Estimates for ideal, clean interfaces

- cubic LaMg₃(111) on orthorhombic CaCl₂(110): estimated r2SCAN+rVV10 (remark: this method failed a lab check: work of separation) work of separation 0.55 J/m²
- Cr(110) on an ilmenite-structured MgTiO₃(101̄4) substrate: estimated r2SCAN+rVV10 (remark: this method failed a lab check: a work of adhesion's change between two substrates) work of separation 1.84 J/m²
- cubic K(111) on cubic YZn(111): estimated r2SCAN+rVV10 work of separation 0.87 J/m²
- tetragonal TaTe₄(110) on monoclinic Pt₅Se₄(001): estimated r2SCAN+rVV10 work of separation 0.54 J/m²
- cubic BaNbO₃(110) on tetragonal BaTiO₃(110): estimated r2SCAN+rVV10 (remark: this method failed a lab check: work of separation) work of separation 3.33 J/m²
- cubic Al(111) on orthorhombic Si₂N₂O(100): estimated r2SCAN+rVV10 (remark: this method failed a lab check: work of separation) work of separation 2.57 J/m²
- Fm-3m Fe3Al(100) on P21/c Ca3WO6(001): estimated r2SCAN+rVV10 (remark: this method failed a lab check: work of separation) work of separation 2.11 J/m²
- R-3m B13C2(01-15) on Fm-3m Ir(111): estimated r2SCAN+rVV10 work of separation 4.47 J/m²
- cubic TmAu(100) on cubic BaSe(100): estimated r2SCAN+rVV10 (remark: this method failed a lab check: work of separation) work of separation 0.93 J/m²
- TiSi₂(010) (Fddd) on hexagonal SrPd₅(101̄0): estimated r2SCAN+rVV10 work of separation 4.25 J/m²
- rhombohedral RbSmO₂(101̄4) on SiC(110) (F4̄3m): estimated r2SCAN+rVV10 work of separation 1.25 J/m²
- cubic Yb(100) on cubic Si(110): estimated r2SCAN+rVV10 (remark: this method failed a lab check: work of separation) work of separation 2.79 J/m²
- Fd-3m Si(111) on P-4m2 HgCdTe2(001) [zincblende (100)]: estimated r2SCAN+rVV10 work of separation 1.33 J/m²
- Zn(0001) on a matlockite-structured LaOCl(001) substrate: estimated r2SCAN+rVV10 (remark: this method failed a lab check: a work of adhesion's change between two substrates) work of separation 0.34 J/m²
- Pm-3m HoHg(111) on P63/mmc Ti2AlN(0001): estimated r2SCAN+rVV10 work of separation 3.16 J/m²
- P42/mnm RuO2(101) on P-6m2 ZrTe(10-10): estimated r2SCAN+rVV10 work of separation 0.47 J/m²